Estimates, from a fitted model

Columns: ML-estimated energy gap [electronvolts]; ML-estimated thermal conductivity λ [W/(m K)]; ML-estimated volume per atom [Å³/atom]
ZnNd2O4 | 4.10, 2.83, 14.4
Al0.9Sc0.1VMoO7 (space group #62) | 2.81, 2.92, 14.2
K2Na2Sb0.8As1.2H6O3F10 | 5.40, 0.74, 13.0
MgCdGeS4 | 3.09, 1.50, 23
La2GdClO4 (space group #123) | 4.79, 2.47, 17.6
K0.02Rb0.98DyS2 | 3.80, 2.54, 27
SrMg1.6Cd0.4Sb2 | 1.05, 2.11, 30
InSb0.96P0.04O4 | 3.69, 16.9, 11.9